| crystal | space group | system | theory | median phonon scattering time for heat-carrying modes [ps] |
|---|---|---|---|---|
| IrMoSe4 | No. 187 | 300 K | ML-r2SCAN+rVV10 | 37 |
| GdPdSbO6 | No. 163 | 300 K | ML-r2SCAN+U | 17 |
| Rb5LiNiHf2O8 | No. 15 | 300 K | ML-r2SCAN+U | 2.9 |
| K2Cu2PaTe4 | No. 12 | 300 K | ML-r2SCAN+rVV10 | 9 |
| Fe2CoAs6 | No. 136 | 300 K | ML-r²SCAN | 17 |
| GaAsSe3S | No. 1 | 300 K | ML-r2SCAN+rVV10 | 17 |
| monazite-type SrSeO4 | - | 300 K | ML-r²SCAN | 3.4 |
| LaCoF6 | No. 148 | 300 K | ML-r²SCAN | 1.7 |